Machine-learning estimates for real and hypothetical materials (not first-principles results)

With ML-r2SCAN, we obtain for the (0001) facet of Ba3LuRu2O9 [P6_3/mmc, hexagonal] (from the bulk band edges) an ionization energy of 2.4 eV.